- Ga2Ge2K2Sb2SiTe11 [P21/m]: ML-r²SCAN + SOC spin splitting ΔEVB 0.00 meV
- Ag4AuBa6Y8 [I4/mmm]: ML-DFT (r2SCAN) volume per atom 36.5 A^3/atom